Ca3CoMnO6 (space group #15) was studied in ML-r2SCAN+U, where its distance to the next valence band of its spin equals 0.00 eV.